Estimates from a network trained on simulations (not simulated directly).

We ran ML-G0W0 with spin-orbit coupling on InHg₂PSe₂ (Imm2) and found that its estimated band gap is 0.31 eV.